Surrogate-model predictions for possibly hypothetical materials (not simulated directly)

When Au4CuSi (P-1) is calculated with ML-r²SCAN, the energy of formation is 0.01 eV per atom.
When VNa2KO4 (I-42m) is calculated with ML-r²SCAN, the mean electron mass is 3.1 electron masses.
When a solid solution of osmium in gold at a temperature of 650 K is calculated with ML-r²SCAN, the free energy of segregation to grain boundaries is -0.10 eV.
When a neutral missing N atom (V_N) in MoCa3N4 (Pmn21) (N-rich) is calculated with ML-r²SCAN, the defect formation energy is 3.43 eV.
When LiCrBr4 (P21/c) is calculated with ML-r2SCAN+U, the shear modulus is 11.6 GPa.
We ran ML-r²SCAN on the (100) surface of GeS2 (P41212) (from the bulk band edges) and found that its ionization potential is 6.68 eV.
We ran ML-r²SCAN on a neutral missing Al atom (V_Al) in Al3Ni2Nd (P6/mmm) (Al-rich) and found that its defect formation energy is 2.48 eV.
We ran ML-r²SCAN on La2Sc4In3 (Cmce) and found that its estimated band gap is 0.00 eV.